ordered PbZr0.6Hf0.4O3 (Cm) by ML-DFT (r2SCAN) => predicted spin-orbit-corrected direct band-gap energy 2.9 eV
NH4SbCl6 (C2/c) by ML-r²SCAN+rVV10 => predicted spin-orbit-corrected direct band-gap energy 2.6 eV
Zr2NiPdSb2 (I-42d) by ML-DFT (r2SCAN) => predicted spin-orbit-corrected direct band-gap energy 0.8 eV
CaSbF7 (P-1) by ML-hybrid DFT (HSE06) => predicted spin-orbit-corrected direct band-gap energy 6.6 eV
ordered AgBTe1.5Se0.5 (C2) by ML-GW (G0W0 from r²SCAN) => predicted spin-orbit-corrected direct band-gap energy 1.9 eV
TlIn5S8 (Cm) by ML-DFT (r2SCAN) => predicted spin-orbit-corrected direct band-gap energy 2.2 eV
C14H10ClAs3Th (C2/c) by ML-hybrid DFT (HSE06) => predicted spin-orbit-corrected direct band-gap energy 3.1 eV
sodium neodymium double tungstate (NaNdW2O8) (C2/m) by ML-hybrid DFT (HSE06) (remark: 4f levels left out) => predicted spin-orbit-corrected direct band-gap energy 5.2 eV